1. Bi3O7Sb (Cmcm, #63), interstitial bismuth (Bi_{i}), in the growth that favours it most: ML-r2SCAN with HSE06 band edges (remark: further charges may be stable) formation energy (EF = Eg/2) 3.20 eV
2. Be4GeH28K4Os3 (P-1, #2), carbon replacing potassium (C_{K}), in the growth that favours it most: ML-r2SCAN with HSE06 band edges (remark: further charges may be stable) formation energy (EF = Eg/2) 2.90 eV